Estimated by a model fitted to DFT

estimated HSE06 run on zircon, ZrSiO4, K on Zr's site next to Na on Si's site finished: energy lowering upon pairing, K_Zr(-1) + Na_Si(-1) → K_Zr–Na_Si(-2) = 1.81 eV
estimated HSE06 run on 3C-SiC, first-neighbour pair formed by an extra O atom between lattice sites and the Al_Si substitutional defect finished: fixed-charge binding energy for Al_Si(0) + O_i(+1) → Al_Si–O_i(+1) = 1.07 eV
ML-HSE06 run on wurtzite GaN in P63mc, complex of Al replacing a Ga atom and substitutional Mo on the Ga sublattice finished: binding energy in the neutral charge state = 0.02 eV
estimated HSE06 run on fluorite CaF2, Sc on Ca's site next to Sr on Ca's site (remark: shallow levels aren't counted) finished: +1/0 thermodynamic level (from VBM) = 8.11 eV
ML-predicted HSE06 run on θ-Al2O3, Ca at an Al site paired with Sn at an Al site finished: binding energy (positive if they attract) (Fermi level at mid-gap) = 0.57 eV
estimated HSE06 run on HfO2 in P21/c, Fe migration by the vacancy mechanism, monoclinic, on Hf's site, paired with a vacancy of Hf, charge -3 finished: rate-limiting migration barrier = 3.11 eV
estimated HSE06 run on w-AlN, Hf on Al's site next to Lu on Al's site finished: fixed-charge binding energy (q = -1) = 0.74 eV
ML-predicted HSE06 run on HfZrO4 in Pc, C on the Hf sublattice and Ta substituting for Zr side by side, an ordered alloy finished: binding energy (positive if they attract) (C_Hf(0) + Ta_Zr(+1) → C_Hf–Ta_Zr(+1)) = 0.55 eV
ML-estimated HSE06 run on hexagonal La2O3, nearest-neighbour configuration of the Co_i defect and one Si atom in place of a host La atom (remark: shallow levels aren't counted) finished: energy of the +4/+3 transition below the conduction band bottom = 3.85 eV
estimated HSE06 run on Si-I, fluorine atom at an interstitial site beside a Ti_Si substitution finished: energy gain upon Ti_Si(0) + F_i(+1) → Ti_Si–F_i(+1) = 0.64 eV
ML-predicted HSE06 run on zinc-blende BAs, interstitial C with charge -1 finished: migration barrier = 1.2 eV
surrogate HSE06 run on zinc-blende AlAs, complex of Zr substituting for Al and a V_As vacancy finished: binding energy (positive if they attract) (between neutral defects) = 1.99 eV
ML-estimated HSE06 run on monoclinic ZrO2, Ga on Zr's site next to interstitial Cu finished: complex binding energy, Ga_Zr(0) + Cu_i(+2) → Ga_Zr–Cu_i(+2) = 1.11 eV
surrogate HSE06 run on rutile SnO2 in P42/mnm, nearest-neighbor pair of a silicon atom occupying a tin site and antimony replacing a tin atom finished: binding energy of the neutral pair = 0.11 eV
ML-HSE06 run on cubic ZnSe, V_Se defect with Ti on the Zn sublattice as its nearest neighbour (remark: shallow levels aren't counted) finished: energy of the 0/-1 transition above the valence band top = 2.24 eV
estimated HSE06 run on cubic Y2O3, first-neighbour pair formed by the Sc-on-Y substitution and In occupying one Y site (remark: shallow levels aren't counted) finished: (-1/-2) level measured from the valence band maximum = 5.25 eV
ML-predicted HSE06 run on InGaZnO4 in P2/m, complex of substitutional Li on the In sublattice and W on the Ga site, an ordered alloy finished: binding energy (positive if they attract) (Li_In(-1) + W_Ga(+3) → Li_In–W_Ga(+2)) = 1.18 eV
ML-predicted HSE06 run on Ga2O3 in C2/m, interstitial Pd diffusion, β-phase, charge 0 finished: migration barrier = 0.32 eV
surrogate HSE06 run on hexagonal BN, Be_B substitution paired with a Si_N substitution finished: fixed-charge binding energy for Be_B(-1) + Si_N(-1) → Be_B–Si_N(-2) = -1.2 eV
ML-estimated HSE06 run on diamond-cubic Ge in Fd-3m, H at an interstitial site paired with the Mn interstitial at nearest-neighbour distance finished: charge-neutral pair binding energy = 1.99 eV
surrogate HSE06 run on litharge-type SnO, Cd on Sn's site next to interstitial Cr finished: pair binding energy at total charge +1 = 1.69 eV
surrogate HSE06 run on beta-Si3N4, Li on the Si sublattice in the first coordination shell of the H interstitial finished: binding energy for E_F pinned at mid-gap = 3.41 eV
surrogate HSE06 run on bixbyite In2O3 in Ia-3, substitutional carbon on the indium sublattice paired with a Ca_In substitution finished: complex binding energy for total charge +1 = 1.32 eV
estimated HSE06 run on diamond, nearest-neighbour pair of F at a site normally held by C and one H atom in an interstitial position finished: pair binding energy at total charge 0 = 4.29 eV